Please note that all values here are machine-learned estimates of the indicated method's results, not actual calculations or measurements. Some random noise has been added.

The entry for an interstitial Ti atom located at the Si(001)/HfNi2Si2 boundary (remark: an idealized interface) records the ML-r2SCAN segregation energy (dopant energy at the best interface site minus that inside the semiconductor) as -2.54 eV.
In the case of the TiNiGa/Ge(110) interface with one C atom in place of a host Ge atom (remark: an idealized interface), the interface segregation energy (referenced to the dopant inside the semiconductor, negative if the best interface site attracts it) from ML-r2SCAN is about -2.7 eV.
The binding energy (separated minus paired, all defects neutral) obtained with ML-HSE06 for a complex of a single Al interstitial and a single vanadium atom replacing Ge at nearest-neighbour separation in Ge is 1.2 eV.
Our ML-HSE06 estimate of the pair binding energy (energy of the isolated neutral defects minus that of the neutral pair) for a pair of adjacent defects in AlN comprising an empty Al lattice site and interstitial Ag is about 9.09 eV.
In the case of a pair of adjacent defects in SiGe, ordered as zinc blende (the real alloy is random) comprising the Ta-on-Ge substitution and the Be-on-Ge substitution, the pair binding strength (energy by which the neutral pair lies below its separate neutral constituents) from ML-HSE06 is 1.01 eV.
With the ML-r2SCAN functional, the work of separation (relaxed, with the impurity staying on whichever surface gives the lower energy) for the Na(110)/TaN-ended ε-TaN-type TaN(0001) interface after the addition of a sheet density of 2.1e14 F atoms per cm² (remark: not checked against measurements) works out to 1.5 J/m².
System: the first-neighbour pair formed by a single Ni atom replacing Hf and S occupying one O site in HfSiO4; functional: ML-HSE06; pair binding energy (neutral charge states, negative if unbound): 2.3 eV.
ML-HSE06 predicts the defect-pair binding energy (all species neutral, positive for attraction) for substitutional S paired with vanadium occupying one Si site at nearest-neighbour distance in silicon to be 1.8 eV.
For the nearest-neighbour pair of Zn substituting for Si and Al at an interstitial site in silicon, the complex binding energy (sum of the two neutral formation energies minus that of the neutral pair) at the ML-HSE06 level of theory is 2.7 eV.
When the nearest-neighbour pair of a single Co atom replacing Ge and interstitial Pd in germanium is treated with ML-HSE06, the neutral-pair binding energy is 1.5 eV.
The ML-HSE06 complex binding energy (sum of the two neutral formation energies minus that of the neutral pair) for a pair of adjacent defects in SiGe (F-43m) comprising a single Ni interstitial and Cu at an interstitial site is 0.44 eV.
For NiAl(110) on aluminium diboride-type YB2(10-11) with 5.3 atoms of O per square nanometre trapped beneath the film (remark: this method has passed no lab check, and failed one on pairs that react), the ML-r2SCAN+rVV10 relaxed interfacial work of separation is 1.0 J/m2.
If ML-HSE06 is used for the Sc_i defect attached to a dopant-vacancy complex of composition SbV in Si (Fd-3m) (remark: all defects neutral), the resulting incremental interstitial binding energy is 3.2 eV.
Result for the Sb(0001)-on-C54-type TiSi2(001) interface carrying 1.11 ML of O (remark: this method has passed no lab check, and failed one on pairs that react), ML-r2SCAN+rVV10 level, work of separation (relaxed, with the impurity staying on whichever surface gives the lower energy): 0.5 J/m2.
With exchange and correlation described by ML-r2SCAN, the relaxed film-substrate work of separation for the Au(001)/TiSi(110) (FeB structure) interface with Mn at a coverage of 1/2 ML (remark: not checked against measurements) is 2.67 J/m2.
For a system consisting of an interstitial N atom placed at the Ni3Ge-on-Si(111) interface (remark: an idealized interface), the ML-r2SCAN dopant segregation energy (positive if the dopant prefers the semiconductor interior to every interface site) is about -2.9 eV.
